Machine-learning estimates (not simulated directly):

ZrRh$_{3}$/silicon(111) interface, with Ge segregated at the interface; ML-r²SCAN; interface energy -0.97 J/m²
Na$_{7}$LiB$_{8}$H$_{32}$ (space group P4$_{2}$/nmc); ML-r²SCAN; static dielectric constant 7.1
bilayer AlSiSe3; ML-r²SCAN+rVV10 (remark: this method failed a lab check); work of separation 0.246 J/m²
Ca3Al3N5 (space group P-1); ML-HSE; predicted band gap 3.80 eV
Ag2LuInSe4 (space group I-4); ML-r²SCAN and r²SCAN+rVV10; electronic permittivity 6.63
orthorhombic titanium digermanide (010)/tetragonal AlInP$_{2}$(100) [zincblende (110)]; ML-r²SCAN+rVV10 with HSE06 band edges (remark: this method failed a lab check); electron barrier 0.95 eV
RaVS$_{3}$ (space group Cmc2$_{1}$), Cl-for-S substitution; ML-DD-RSH-CAM (remark: further charges may be stable); transition level above valence band (+1/0) 0.74 eV
ScPtO$_{3}$ (space group Pbcm); ML-r²SCAN (remark: without LO-TO splitting); highest zone-center phonon frequency 697 cm⁻¹
Ge$_{4}$Se$_{3}$O (space group P$\bar{1}$), at a temperature of 300 K; ML-r²SCAN+rVV10; isotopically pure lattice thermal conductivity 3.6 W/(m K)
silica(110) [I$\bar{4}$2d]/4H silicon carbide (11$\bar{2}$0); ML-r²SCAN+rVV10 with HSE06 band edges; valence offset (film less substrate) -3.22 eV
InGaAs$_{2}$ (space group P$\bar{4}$m2), Mg-for-Ga substitution, at the chemical potential limit most favorable to the defect; ML-r²SCAN+rVV10 with HSE06 band edges (remark: further charges may be stable); formation energy with Fermi level in mid gap 0.34 eV
TlIrCl6 (space group F-43m); ML-HSE; predicted band gap 1.52 eV